Estimated by a model fitted to DFT

Task: estimate the estimated r2SCAN+rVV10 result for P4/nmm barium hydride bromide (001) on a F-43m indium antimonide (100) substrate.
Answer: separation work 0.47 J/m2

Q: What does estimated r2SCAN+rVV10 give for P4/mmm FeNi(001) on P213 CoSi(110)?
A: The separation work is 3.97 J/m2.

Task: estimate the estimated r2SCAN+rVV10 result for P3121 BeF2(10-10) on P-3m1 CaMg2N2(10-11).
Answer: separation work 0.95 J/m2

Task: estimate the estimated r2SCAN+rVV10 result for I41/amd titanium dioxide (112) on a P-3m1 calcium iodide (0001) substrate.
Answer: separation work 0.21 J/m2

Q: What does estimated r2SCAN+rVV10 give for Fd-3m LaPt2 (110) on a Pm-3m PaIr3 (110) substrate?
A: The separation work is 4.2 J/m2.

Task: estimate the estimated r2SCAN+rVV10 result for P-3m1 Ni2In3(01-11) on P21/c Ag2SiS3(001) (remark: this method failed a lab check: work of separation).
Answer: separation work 0.98 J/m2

Q: What does estimated r2SCAN+rVV10 give for Fm-3m calcium (100) on a F-43m zinc sulfide (100) substrate (remark: this method failed a lab check: work of separation)?
A: The separation work is 2.67 J/m2.

Task: estimate the estimated r2SCAN+rVV10 result for Pm-3n V3Sb (100) on a Fm-3m lanthanum monotelluride (100) substrate.
Answer: separation work 1.56 J/m2

Q: What does estimated r2SCAN+rVV10 give for I4/m barium calcium tungstate (001) on an I-4 zinc indium selenide (100) substrate?
A: The separation work is 0.42 J/m2.

Q: What does estimated r2SCAN+rVV10 give for strontium (001) bonded to indium tantalate (−111) (remark: this method failed a lab check: a work of adhesion's change between two substrates)?
A: The ideal work of separation (W_sep) is 2.42 J/m2.

Q: What does estimated r2SCAN+rVV10 give for P-62m Pt2Ge (10-10) on a Cmcm La3TaO7 (100) substrate (remark: this method failed a lab check: work of separation)?
A: The separation work is 0.94 J/m2.

Q: What does estimated r2SCAN+rVV10 give for P6/mmm ytterbium disilicide (11-21) on an I4/mmm Gd2BiO2 (001) substrate?
A: The separation work is 2.03 J/m2.